Predictions of a model fitted to DFT for possibly hypothetical materials (not simulated directly):

Ca2IrHf in R3m, No. 160
functional: ML-r2SCAN+rVV10
unscreened plasma frequency: 3.16 eV

Sc10Cr2Cd3RuC7 in Pmmm, No. 47
functional: ML-r²SCAN
unscreened plasma frequency: 2.24 eV

Ni2PtGa in P4/mmm, No. 123
functional: ML-r²SCAN
unscreened plasma frequency: 4.32 eV

K3TlNp2Se6 in C2/m, No. 12
functional: ML-r2SCAN+rVV10
unscreened plasma frequency: 0.73 eV

HfReRh in P321
functional: ML-r²SCAN
plasma energy ħω_p (r2SCAN): 2.90 eV

Sr3CaCo4Sn4 in P4_332, No. 212
functional: ML-r2SCAN+rVV10
unscreened plasma frequency: 1.24 eV

SrAu4AgAl8 in P4mm, No. 99
functional: ML-r²SCAN
unscreened plasma frequency: 5.35 eV

Ta6Nb3Ag in P2_1/m, No. 11
functional: ML-r²SCAN
unscreened plasma frequency: 3.27 eV

Mn2Ga5Sn in Immm, No. 71
functional: ML-r²SCAN
unscreened plasma frequency: 3.82 eV

Ba2Pt2ZrSn3 in Cm, No. 8
functional: ML-r²SCAN
unscreened plasma frequency: 2.57 eV

Ca3Ni8Tl4 in P6_3mc, No. 186
functional: ML-r²SCAN
unscreened plasma frequency: 2.21 eV

NiPt2 in P-3m1, No. 164
functional: ML-r2SCAN+rVV10
unscreened plasma frequency: 7.00 eV

TiMnAl in Amm2
functional: ML-r²SCAN
unscreened plasma frequency: 1.67 eV

La2CSe in R-3m, No. 166
functional: ML-r2SCAN, from the Fermi surface
⟨ħω_p⟩: 0.46 eV

MnNiPdAl in F-43m, No. 216
functional: ML-r²SCAN
unscreened plasma frequency: 7.02 eV

Ta9Ti12Ag6Se3S16 in P4mm, No. 99
functional: ML-r2SCAN, from the Fermi surface
⟨ħω_p⟩: 2.62 eV

AgSnP2Te6 in C2, No. 5
functional: ML-r2SCAN+rVV10
unscreened plasma frequency: 1.97 eV

Co3Ir5 in Cmmm, No. 65
functional: ML-r²SCAN
unscreened plasma frequency: 4.53 eV

La2MgRh4Ga3 in P-4m2, No. 115
functional: ML-r²SCAN
unscreened plasma frequency: 3.48 eV

La25CrNi14Rh2 in P6_3/mmc, No. 194
functional: ML-r²SCAN
unscreened plasma frequency: 1.76 eV

Sr2Ni2Au in C2/m, No. 12
functional: ML-r²SCAN
unscreened plasma frequency: 2.85 eV

LaSc4AgGe7 in I4mm, No. 107
functional: ML-r²SCAN
unscreened plasma frequency: 3.37 eV

Ba2LaYPd4 in I4/m, No. 87
functional: ML-r²SCAN
unscreened plasma frequency: 3.30 eV

LaY21Sb6As6 in Cm, No. 8
functional: ML-r2SCAN+rVV10
unscreened plasma frequency: 1.68 eV